Properties predicted by machine learning for known or invented materials (not simulated directly):

We ran ML-r2SCAN on ordered ZnGe0.5Si0.5P2 (I-4) and found that its electron effective mass m* is 0.42 m_e.
When amorphous P0.66W0.2Ga0.14O2.46 is calculated with ML-r2SCAN (remark: a learned potential made the glass), the static relative permittivity is 6.52.
When Si incorporated on the In sublattice (SiIn) in calcium indium telluride (CaIn2Te4) (I-4) is calculated with ML-DD-RSH-CAM (remark: further charges may be stable), the ε(0/-) − E_v is 2.13 eV.
When an amorphous Nd2O3/Ga2AsSb gate stack is calculated with ML-r2SCAN with hybrid band edges (remark: a learned potential made the glass; this method failed a lab check; 4f levels left out), the conduction band offset (Nd2O3 relative to Ga2AsSb) is 2.17 eV.
We ran ML-r2SCAN+rVV10 with HSE06 band edges on Fm-3m SrO(100) on I-42d CuInSe2(101) and found that its hole barrier from SrO into CuInSe2 is -0.87 eV.
We ran ML-r2SCAN on ZrZn4Co (C2/m) and found that its plasma frequency is 3.03 eV.
When an amorphous GaAlO3/GaN gate stack is calculated with ML-r2SCAN with hybrid band edges (remark: a learned potential made the glass; this method failed a lab check), the conduction band offset (GaAlO3 relative to GaN) is 1.29 eV.
When Li2Mg2Ge5O13 (P-1) is calculated with ML-r2SCAN, the direction-averaged phonon thermal conductivity of the isotopically pure crystal at 300 K from the Boltzmann transport equation with r2SCAN is 1.84 W/m·K.
When the Al0.0625Ga0.9375As/Si0.0625Ge0.9375 heterojunction, pseudomorphic on GaAs(001) is calculated with ML-HSE06 with spin–orbit coupling (remark: this method failed a lab check), the hole barrier from Al0.0625Ga0.9375As into Si0.0625Ge0.9375 is -0.57 eV.
When titanium tin oxide (TiSn3O8) (C2/c) is calculated with ML-r2SCAN+rVV10, the enthalpy of formation is -2.28 eV/atom.
When lanthanum monoxide (LaO) (Fm-3m) is calculated with ML-r2SCAN, the plasma frequency is 6.64 eV.
We ran ML-r2SCAN+rVV10 on the (001) surface of K3GaS3 (P21/c) and found that its surface energy per unit area is 0.32 J m⁻².